Compound; Theory; Remark; Hole barrier from the first layer into the second [eV]
β-Al0.75In0.25GaO3/β-Al0.75In0.5Ga0.75O3 on β-Ga2O3(010); an ML model of a dielectric-dependent hybrid + spin-orbit coupling; this method failed a lab check; -0.03